Estimates, from a fitted model

Columns: ML-estimated φ [eV]; ML-estimated θ_D [K]; ML-estimated heat of formation [eV/atom]
Rb8Au12S13: 4.21, 115, -0.64
GdO2: 4.53, 402, -3.28
Sb2Te0.3Se2.7: 5.22, 183, -0.23
Ti3O3.84S0.16: 3.35, 651, -3.05
GeP2S6: 5.30, 204, -0.33
rhombohedral LaGeSe [#166]: 3.97, 267, -1.51
cubic Pr0.1Sr0.9Te6 [#221]: 4.77, 146, -0.49
Ca0.3La0.7B6: 2.63, 809, -0.48
GeTe0.4S0.6: 4.90, 217, -0.27
Na3Ge2HS3: 4.15, 264, -0.76
Hf3Cu4Ge5: 4.54, 346, -0.46
SeGePd: 4.98, 298, -0.49
Fe0.99Te0.81Se0.19: 4.79, 195, -0.18
Pt2Ge: 5.10, 236, -0.39
Sc2SeTe2: 4.73, 244, -1.55
La0.61Sr0.39P6: 4.24, 331, -0.52